Y₁₀Sc₈Ga₁₂Pd₉ (space group P3̄m1) by ML-DFT (r2SCAN) => resistivity times mean free path along best axis 31.0 ×10⁻¹⁶ Ω m²